According to ML-DFT (r2SCAN), Sr3La3Nb5Re5 (Fdd2, #43) has a worst-axis resistivity scaling figure of merit ρ0 × λ of 44.1 ×10⁻¹⁶ Ω m².